Machine-learning estimates, not calculations

{"formula": "film of LaZn5(0001) on Sc2Si2O7(110)", "xc": "estimated r2SCAN+rVV10", "remark": "this method failed a lab check: work of separation", "separation work [J/m2]": 0.99}
{"formula": "film of TmIn3(110) on MgSe2(110)", "xc": "estimated r2SCAN+rVV10", "remark": "this method failed a lab check: work of separation", "separation work [J/m2]": 1.97}
{"formula": "film of bcc W(110) on La2Si2O7(001)", "xc": "estimated r2SCAN+rVV10", "remark": "this method failed a lab check: work of separation", "separation work [J/m2]": 1.39}
{"formula": "Fe(110) on top of corundum-structured In2O3(01−12)", "xc": "estimated r2SCAN+rVV10", "remark": "this method failed a lab check: a work of adhesion's change between two substrates", "ideal work of separation (W_sep) [J/m2]": 2.49}